A fitted model's guesses for materials that may not exist.

Formula & Symmetry & Case & Functional & Remark & Result \\
\hline
triclinic CoNdO$_9$PbSrTi$_2$ & P$\bar{1}$ & - & ML-r2SCAN+rVV10 & - & compression modulus 165 GPa \\
β-In$_{0.25}$Ga$_{1.75}$O$_3$/β-Al$_{0.25}$In$_{0.25}$Ga$_{1.5}$O$_3$ interface on a (010) β-Al$_{1.25}$Ga$_{0.75}$O$_3$ substrate & - & - & an ML model of a dielectric-dependent hybrid + spin-orbit coupling & this method failed a lab check & conduction-band edge of β-Al$_{0.25}$In$_{0.25}$Ga$_{1.5}$O$_3$ above that of β-In$_{0.25}$Ga$_{1.75}$O$_3$ 0.25 eV \\
rhombohedral BaCu$_4$Se$_4$Sr & R$\bar{3}$ & - & ML-HSE06 hybrid DFT & without LO-TO splitting & highest-frequency Γ mode without LO–TO splitting 204 cm^-1 \\
K in Ni at 900 K & - & - & ML-r2SCAN meta-GGA & - & free energy of solute segregation to grain boundaries -1.96 eV \\
monoclinic Ag$_3$S$_2$Te$_2$V & P2$_1$ & - & ML-r2SCAN+rVV10 & - & isotope-pure κ$_{ph}$ at T = 300 K, averaged over directions (BTE, r2SCAN) 0.68 W/mK \\
HfP2O5 & C2/c & (11-2) surface, from the bulk band edges & ML-HSE06 hybrid DFT & - & ionization energy 6.92 eV \\
triclinic hafnium dibromide (HfBr$_2$) & P$\bar{1}$ & (3$\bar{1}$0) facet & ML-r2SCAN+rVV10 & - & surface energy per unit area 0.22 J m-2 \\
V in Al at 900 K & - & - & ML-r2SCAN meta-GGA & - & free energy of solute segregation to grain boundaries -0.21 eV \\
Ta$_2$GaC (0001)/Cu (111) stack, coincidence cell 2 & - & - & ML-r2SCAN+rVV10 & this method failed a lab check & work per unit area to separate the interface into two free surfaces 4.47 J m-2 \\
monoclinic Ag$_2$Ga$_4$Pb$_8$Zn & C2/m & - & ML-HSE06 hybrid DFT & - & predicted band-gap energy 0.00 eV \\
triclinic O$_{12}$PtSr$_4$Zr$_3$ & P$\bar{1}$ & - & ML-r2SCAN meta-GGA & - & high-frequency relative permittivity 4.76 \\
crystalline W3Ta on amorphous ZrO2 with 7 O/nm² between them & - & - & ML-r2SCAN meta-GGA & a learned potential made the glass; this method failed a lab check & Φ$_m$,eff 4.10 eV \\